Estimates for ideal, clean interfaces

Formula & Method & Remark & W$_{sep}$ [J/m²] \\
\hline
P-31m Ta2N(10-10) on Pmc21 AlGaN2(010) [wurtzite (10-10)] & ML-r2SCAN+rVV10 & this method failed a lab check: work of separation & 3.24 \\
NdCd(100)/Gd$_{3}$NbO$_{7}$(010) & ML-r2SCAN+rVV10 & this method failed a lab check: work of separation & 1.83 \\
Pm-3m PrHg(111) on P63/mmc WS2(0001) & ML-r2SCAN+rVV10 & this method failed a lab check: work of separation & 1.17 \\
Nb$_{5}$B$_{6}$(010)/BeO(11-20) & ML-r2SCAN+rVV10 & this method failed a lab check: work of separation & 2.15 \\